Surrogate-model predictions

c-Si, copper atom at an interstitial site next to interstitial nickel / surrogate HSE06 (remark: shallow levels aren't counted) / ε(+1/0) above the valence band maximum: 0.97 eV
θ-Al2O3, substitutional Ti on the Al sublattice beside Ga on the Al site / estimated HSE06 (remark: shallow levels aren't counted) / location of ε(+1/0) above the valence band edge: 3.66 eV